ML-r2SCAN gives a neutral arsenic vacancy (V_As) in Cs₇Cu₃As₂ in P3̄m1, #164 (As-rich conditions) a formation energy of 2.5 eV.

ML-HSE06 gives a neutral oxygen vacancy (V_O) in NaAgO in I4/mmm, #139 (O-rich conditions) a formation energy of 2.8 eV.

ML-r2SCAN gives a neutral terbium vacancy (V_Tb) in TbAgAs₂ in Pnma, #62 (Tb-rich conditions) a formation energy of 5.6 eV.

ML-r2SCAN predicts that a neutral O vacancy in AlIrO4 in I41md (O-rich) has a formation energy of 3.2 eV.